CrS<sub>2</sub> bilayer by ML-r2SCAN+rVV10 (remark: this method failed a lab check) → work of separation W<sub>sep</sub> 0.39 J m-2
Mg<sub>3</sub>PdGa<sub>3</sub>(001) slab (space group #18) by ML-r2SCAN → surface energy per unit area 0.9 J m-2
amorphous As27Ge28Sb12Te24Se9 by ML-HSE06 (remark: a learned potential made the glass) → predicted band gap excluding tail states 1.4 eV
In0.8125Ga0.1875As0.625P0.375/In0.5Al0.5As0.9375Sb0.0625 on InP(001) by ML-HSE06+SOC (remark: this method failed a lab check) → conduction-band edge of In<sub>0.5</sub>Al<sub>0.5</sub>As<sub>0.9375</sub>Sb<sub>0.0625</sub> above that of In<sub>0.8125</sub>Ga<sub>0.1875</sub>As<sub>0.625</sub>P<sub>0.375</sub> 0.4 eV
NaLiTa2O4 (space group P-3m1), O vacancy by ML-HSE06 (remark: further charges may be stable) → (+1/0) CTL above the VBM 0.4 eV
TiO(TeO<sub>4</sub>) (space group #62), (100) face by ML-r2SCAN+rVV10 → E<sub>vac</sub> − E<sub>VBM</sub> 8.4 eV
LiAlS<sub>2</sub> (space group #166), interchange of one Li atom and one Al atom, charge: 0 by ML-r2SCAN → antisite pair formation energy (nearby sites) 1.4 eV
In<sub>0.375</sub>Al<sub>0.625</sub>As<sub>0.75</sub>P<sub>0.25</sub>/GaP<sub>1−x</sub>Sb<sub>x</sub> (x = 0.5625), strained to InP (001) by ML-HSE06+SOC (remark: this method failed a lab check) → valence-band edge of In<sub>0.375</sub>Al<sub>0.625</sub>As<sub>0.75</sub>P<sub>0.25</sub> above that of GaP<sub>0.4375</sub>Sb<sub>0.5625</sub> -0.7 eV
Rb2Ni3Te4 (space group Fmmm) by ML-r2SCAN+rVV10 → K<sub>0</sub> 24 GPa
ScRh<sub>2</sub>B<sub>3</sub> (space group #63) by ML-r2SCAN → ω<sub>p</sub> 3.5 eV
amorphous Ge53Ta19B15Hf13 oxide by ML-r2SCAN with HSE06's shift (remark: a learned potential made the glass; this method failed a lab check) → predicted E<sub>g</sub> (Tauc) 5.2 eV
Ca<sub>2</sub>InCuSiO<sub>9</sub> (space group #13) by ML-r2SCAN+U (remark: without LO-TO splitting) → highest Γ-point phonon frequency 1040 cm⁻¹